Estimated by a model fitted to DFT

α-quartz GeO2 [P3121], first-neighbour pair formed by interstitial H and Li on the Ge sublattice by ML-HSE06 (remark: shallow levels aren't counted) -> ε(+1/0) above the valence band maximum 1.06 eV
diamond (C), first-neighbour pair formed by the N_C substitutional defect and the O_C substitutional defect by surrogate HSE06 (remark: shallow levels aren't counted) -> position of the +1/0 level above the VBM 2.21 eV